Task: estimate the ML-r²SCAN+rVV10 result for glassy Si0.55Ca0.32B0.13O1.319N0.197 (remark: a learned potential made the glass).
Answer: Young's modulus 74 GPa

Q: What does ML-r²SCAN+rVV10 give for Pd6Mo12Nb18Ti3Y [P4/nmm, tetragonal]?
A: The formation energy is -0.22 eV/atom.

Q: What does ML-r²SCAN+rVV10 give for the (510) facet of PdCs2Te2 [C2/m, monoclinic]?
A: The ionization potential is 3.51 eV.

Q: What does ML-r2SCAN give for glassy 39.9Al2O3-46.2SrO-14SiO2 (mol%) (remark: a learned potential made the glass)?
A: The formation energy is -3.19 eV/atom.